Estimates, from a fitted model

Each compound, then its ML-estimated highest optical mode frequency [cm^-1]
GaSnS: 330
TeCl2: 310
Rb2Sb2Br6: 200
Ca4B5SnGaO14: 1300
InO4Zn: 800
KInF4: 510
BaGeS3 [P63/mmc, #194]: 450
GdS6: 520
TiP2: 450
TmOH [Pnma]: 1300
Bi3GeZr5: 260
Rb2LiInCl6: 320
Ba7F6: 180
Rb3I2Cl9: 310
Ba6Hf6Zn3N14: 700
Cs2MgMnF8: 600
CeRu4Pb12: 190
DyLaO3 [Pnma, #62]: 610
ZnSn3O7: 790
Mn3C7SeBr7: 1400
Sr2LiIO6: 740
BaSnSi0.1Ge2.9O9: 950
BrH4IO4: 2900
CaCdF4: 370
K3O4: 850
Eu4NbTc: 180
Cd5Ga2Se8: 240
Mg(BiO2)2: 640
Ag23P3Bi2Se22: 340
RhSn3C8Se7N5 [P212121, #19]: 2000
Ti6Ni5: 330
Y4Mg5Si6: 360